{"compound": "KLaH2Cl8", "space_group": "C2/m, monoclinic", "method": "ML-r2SCAN+rVV10", "electron effective mass [m_e]": 8.2}